Estimated by a model fitted to DFT

* β-Ga2O3 [C2/m], complex of zirconium replacing a gallium atom and a Cl_i interstitial: estimated HSE06 binding energy (positive if they attract) (between neutral defects) 1.51 eV
* bixbyite Y2O3, single Sr atom replacing Y directly beside an extra N atom between lattice sites: surrogate HSE06 neutral complex dissociation energy 2.42 eV
* wurtzite AlN [P63mc], Fe_Al-Li_Al complex: ML-HSE06 binding energy (positive if they attract) (Fe_Al(0) + Li_Al(+1) → Fe_Al–Li_Al(+1)) 0.42 eV
* rutile SnO2, C in place of one O atom paired with a Ca_Sn substitution: surrogate HSE06 (remark: shallow levels aren't counted) ε(+2/0) − E_V 2.45 eV
* α-Al2O3 [R-3c], N substituting for O as a nearest neighbour of the Fe-on-Al substitution: ML-HSE06 binding energy for Fe_Al(-2) + N_O(-1) → Fe_Al–N_O(-3) -1.04 eV
* wurtzite GaN [P63mc], missing nitrogen atom beside rhenium replacing a gallium atom: ML-predicted HSE06 (remark: shallow levels aren't counted) ε(+4/+3) − E_V 0.09 eV
* zinc-blende GaP [F-43m], nearest-neighbour configuration of P on the Ga sublattice and a vacant P site: ML-estimated HSE06 (remark: shallow levels aren't counted) transition level above valence band (+3/+2) 0.02 eV
* AlAs [F-43m], P migration by the interstitial mechanism, zinc-blende, charge +3: estimated r2SCAN migration barrier 1.26 eV
* 4H-SiC [P63mc], complex of arsenic at a silicon site and an yttrium atom occupying a carbon site: ML-estimated HSE06 (remark: shallow levels aren't counted) (+2/+1) level measured from the valence band maximum 0.88 eV
* BeO [P63mc], vacancy-mediated Hf diffusion, wurtzite, on Be's site, paired with a vacancy of Be, charge -2: surrogate r2SCAN migration energy 2.41 eV
* m-ZrO2, substitutional Cl on the O site directly beside one Na atom in an interstitial position: ML-estimated HSE06 Fermi-level-dependent binding energy at the conduction band's bottom 0.38 eV
* diamond cubic Si [Fd-3m], Zn atom occupying a Si site beside Re on the Si site: ML-estimated HSE06 neutral binding energy 2.88 eV